Output of a DFT surrogate for real and hypothetical materials (not calculations).

When Pmc21 AlGaN2(010) [wurtzite (10-10)] on F-43m AlSb(110) is calculated with ML-r2SCAN+rVV10 with HSE06 band edges, the valence offset (film less substrate) is -2.05 eV. When BaBiVO5 (#1) is calculated with ML-r2SCAN+rVV10, the electron effective mass is 3.3 electron masses.